Q: What does ML-r2SCAN give for a Fe3Rh gate electrode on a-ZrO2 (remark: a learned potential made the glass)?
A: The unrelaxed work of separation is 2.08 J/m².

Q: What does ML-r2SCAN give for a largely disordered LaNb gate electrode on a-ZrO2, with 2 interfacial O atoms per nm² (remark: a learned potential made the glass)?
A: The unrelaxed work of separation is 4.24 J/m².